According to ML-r²SCAN+rVV10, K₃Ag₃Bi₇Te₁₄(0001) [P3m1, trigonal] has a surface energy of 0.24 J/m².
According to ML-DFT-r2SCAN, La₅Pd₂As(111) [I4/mcm, tetragonal] has a surface energy of 0.84 J/m².